LaAlO₃ (110) (Pm3̄m) covered by OsP₂ (010) (Pnnm) by ML-r2SCAN+rVV10 (remark: this method failed a lab check) => interfacial work of separation 1.3 J/m²
ZnSb₂O₆ (100) (P4₂/mnm) covered by Zn₂V₂O₇ (021) (C2/m) by ML-r2SCAN+rVV10 (remark: this method failed a lab check) => interfacial work of separation 1.3 J/m²
Pm-3m Sr3SnO(100) on R3m InSe(0001) by ML-r2SCAN+rVV10 (remark: this method failed a lab check) => interfacial work of separation 1.0 J/m²
LiF (100) (Fm3̄m) covered by V₂AlC (101̄0) (P6₃/mmc) by ML-r2SCAN+rVV10 (remark: this method failed a lab check) => interfacial work of separation 0.3 J/m²